Rough figures, taken from calculations and perturbed at random

Crystal & Symmetry & System & Method & Remark & Result \\
\hline
orthorhombic HfO$_2$ & Pca2$_1$, no. 29 & F$_\text{O}$-Ti$_\text{Hf}$ & approximate HSE06 hybrid DFT & - & pair binding energy (F$_\text{O}$[+] + Ti$_\text{Hf}$[+] ⇌ (F$_\text{O}$–Ti$_\text{Hf}$)[2+], energy cost of separating the pair) 0.32 eV \\
sapphire (Al$_2$O$_3$) & - & Ti$_\text{Al}$-H$_\text{i}$ & approximate HSE06 hybrid DFT & - & (0/+) level relative to the valence band maximum 4.77 eV \\
cubic SiC & F$\bar{4}$3m, no. 216 & Al–vacancy pair moving on the Si sublattice, 3C, charge state -2, unpaired electrons: 3 & approximate HSE06 hybrid DFT & The lowest form has the vacancy as far from the guest as the definition allows, so they may repel, and be kept together only by the definition; If the spin changes on the way, to 1 unpaired electrons, the barrier in r2SCAN could be as low as 3.68 eV; If the spin changes on the way, to 1 unpaired electrons, the barrier in HSE06 could be as low as 3.61 eV & barrier to long-range migration in three dimensions 4.14 eV \\